Surrogate-model predictions

Migration of the Nb_Ga–V_Ga pair in GaSb (#216) (zinc-blende, q=-2) was studied in ML-predicted HSE06 hybrid DFT, where its migration barrier equals 1.9 eV.